ML-r2SCAN+U predicts that K4Na3Li3Co2O8 (P21, #4) has a C33 of 84 GPa. ML-r2SCAN gives LaNi2P2 (I4/mmm, #139) a C33 of 123 GPa. ML-r2SCAN+rVV10 predicts that La2AgZnN (P21/m) has a C33 of 98 GPa. ML-r2SCAN and HSE06 predicts that Ta2ZnHgO9 (P-1, #2) has a C33 of 113 GPa. ML-r2SCAN predicts that La6IrZn5 (Immm, #71) has a C33 of 86 GPa. ML-r2SCAN+rVV10 gives Y8SbN3Te4 (R-3m, #166) a C33 of 158 GPa. ML-r2SCAN predicts that Tm6Cu2Al (Immm, #71) has a C33 of 102 GPa. ML-r2SCAN predicts that La2Co2Si (Immm, #71) has a C33 of 95 GPa. ML-r2SCAN+U predicts that NiMoO3 (Pnma, #62) has a C33 of 336 GPa. ML-r2SCAN predicts that Rb2Ca2UO6 (Pm, #6) has a C33 of 105 GPa. ML-r2SCAN predicts that Rh2TiNi3PdAs4 (Pm, #6) has a C33 of 250 GPa. ML-r2SCAN gives La4CuAgP6Pt8 (C2/m) a C33 of 216 GPa. ML-r2SCAN+rVV10 gives La4PtN2As2 (Pna21, #33) a C33 of 132 GPa. ML-r2SCAN+rVV10 gives RbLuCuSe3 (P-6, #174) a C33 of 74 GPa. ML-r2SCAN predicts that MgIrPt4As (P4/mmm, #123) has a C33 of 309 GPa. ML-r2SCAN gives Zn2ScTaN4 (P2/m, #10) a C33 of 358 GPa. ML-r2SCAN predicts that Mg3Au2Ge (P4/mmm) has a C33 of 92 GPa. ML-r2SCAN and HSE06 predicts that Na2MnGeTe4 (I-4, #82) has a C33 of 17 GPa. ML-r2SCAN predicts that Ti4VIr3 (Pmmm) has a C33 of 314 GPa. ML-r2SCAN predicts that Y2PtSn2 (C2/m, #12) has a C33 of 148 GPa. ML-r2SCAN+rVV10 predicts that Sr6RhGa (C2/m, #12) has a C33 of 28 GPa. ML-r2SCAN gives Ca2Y2In7Fe2Ag4 (Pmmn, #59) a C33 of 104 GPa. ML-r2SCAN gives Nb6SnCo5 (Pmma, #51) a C33 of 268 GPa. ML-r2SCAN predicts that LaAs3O9 (Cc, #9) has a C33 of 58 GPa.